Every entry in this file is a machine-learned estimate of what the listed functional would return, not a calculated or measured result. Some random noise has been added.

Surrogate HSE06 puts the neutral-pair binding energy for a complex of a single Ni atom replacing Ge and O substituting for Ge at nearest-neighbour separation in SiGe, ordered as zinc blende (the real alloy is random) at 0.6 eV.
The surrogate HSE06 data give the defect-defect binding energy for a pair of adjacent defects in Si comprising Sc substituting for Si and one Cu atom in an interstitial position (remark: all defects neutral) as about 3.1 eV.
For the F_i defect at the VN/Si(110) interface (remark: an idealized interface), we find the surrogate r2SCAN segregation energy (final minus initial energy as the dopant leaves the semiconductor interior for the best interface site) to be -1.2 eV.
In the surrogate HSE06 description of the Na-on-Ge substitution and the Ru_i defect side by side in SiGe (F-43m), the defect-pair binding energy (all species neutral, positive for attraction) is about 3.05 eV.
Question: For Si containing interstitial B attached to a vacancy with four Be on neighbouring lattice sites (remark: all defects neutral), what is the interstitial-to-cluster binding energy in surrogate HSE06? Answer: 3.6 eV.
This section concerns a single Si atom replacing Cu paired with interstitial Hf at nearest-neighbour distance in cuprite Cu2O, whose neutral-pair binding energy in surrogate HSE06 is 1.5 eV.
For a monovacancy with one S and three Bi substituted in its first shell in Ge, surrogate HSE06 gives the total neutral-cluster binding energy as 7.19 eV.
At the surrogate HSE06 level, the neutral complex binding energy for Cr substituting for Zn and Mn on the Zn sublattice on neighbouring sites in wurtzite ZnO is 0.10 eV.
Estimated segregation energy (energy change on moving the dopant from inside the semiconductor to its most stable interface site) for interstitial Co placed at the amorphous In0.9P0.1O1.6-on-Si(001) interface (remark: an idealized interface; a learned potential made the glass) (surrogate r2SCAN): -0.54 eV.
This section concerns Li substituting for Ge with As at a site normally held by O as its nearest neighbour in quartz-type GeO2, whose defect-pair binding energy (all species neutral, positive for attraction) in surrogate HSE06 is 7.8 eV.
System: the W(110)/rock salt-type MgO(001) stack with 13.6 Cl atoms per square nanometre between the layers (remark: this method failed a lab check: a work of adhesion's change between two substrates); functional: surrogate r2SCAN+rVV10; work of separation: 1.0 J/m2.
Going by surrogate r2SCAN, the bulk-to-interface transfer energy (dopant energy at the best interface site minus that in the semiconductor) for the C_i defect in the interfacial region of Pt/Si(001) (remark: an idealized interface) should be -1.9 eV.
The surrogate r2SCAN result for the segregation energy (dopant energy at the best interface site minus that inside the semiconductor) of one Ta atom in an interstitial position at the interface between ScB2 and SiGe(001) (remark: an idealized interface) is -2.6 eV.
Surrogate HSE06 complex binding energy (sum of the two neutral formation energies minus that of the neutral pair) for an extra Zr atom between lattice sites paired with the C interstitial at nearest-neighbour distance in silicon: 1.8 eV.
Surrogate r2SCAN predicts the interface segregation energy (lowest-energy interface site minus semiconductor bulk site) for the YSi/Ge(110) heterointerface hosting Ga on the Ge sublattice (remark: an idealized interface) to be about -0.42 eV.
In the case of the Cu(111)/Ti-ended Mn5Si3-type Ti5Si3(10-11) boundary decorated with a sheet density of 9.8e14 N atoms per cm² (remark: not checked against measurements), the relaxed film-substrate work of separation from surrogate r2SCAN is 1.66 J/m².
Here the film-substrate work of separation (including relaxation, with the impurity remaining on the surface where it is more stable) for Ce(111) bonded to ZrC(001) (rock salt structure) with 11.8 atoms of Si per square nanometre in between (remark: not checked against measurements) is given by surrogate r2SCAN as about 2.4 J/m².
